# Estimates from a network trained on simulations for possibly hypothetical materials (not first-principles results)

## ML GaSe on a Cd(10-10) electrode
ML-r2SCAN+rVV10 with HSE06 band edges results
remark: this method failed a lab check
Schottky barrier to the conduction band: 0.73 eV

## Sr3ScAl2O8 (100) surface (C2/c), from the bulk band edges
ML-HSE results
valence band maximum below the vacuum level: 5.98 eV

## InAlAs2(110)–PtGe interface
ML-r²SCAN results
areal energy density of the interface: 0.58 J m⁻²

## Ti5Co4Ge (010) surface (C2/m)
ML-RPBE results
RPBE adsorption energy of S: -3.03 eV

## ordered AlTe0.5S2.5 (P1)
ML-r2SCAN and r2SCAN+rVV10 results
high-frequency dielectric constant ε_∞: 5.79

## Na2O2 (P63/mmc)
ML-r²SCAN results
r2SCAN-BTE orientationally averaged lattice thermal conductivity at 300 K in the isotopically pure limit: 4.9 W/(m·K)

## HfNi9Al2 (P4/mmm)
ML-r²SCAN results
predicted VBM–CBM gap: 0.00 eV

## Sr4Y2MnCu15O26 (Cmmm)
ML-r2SCAN+U results
ΔE_f: -1.60 eV atom⁻¹

## ZnBa/a-Al2O3
ML-r²SCAN results
remark: a learned potential made the glass
W_sep (unrelaxed): 2.03 J m⁻²

## a-Dy2O3 deposited on 3C-SiC
ML-r2SCAN with hybrid band edges results
remark: a learned potential made the glass; this method failed a lab check; 4f levels left out
conduction band discontinuity (Dy2O3 relative to 3C-SiC): 2.60 eV

## Ba2AgReO6 (I4/m)
ML-HSE results
predicted VBM–CBM gap: 2.29 eV

## MgCuSi4O10 (100) surface (P4/ncc), from the bulk band edges
ML-r²SCAN results
valence band maximum below the vacuum level: 7.26 eV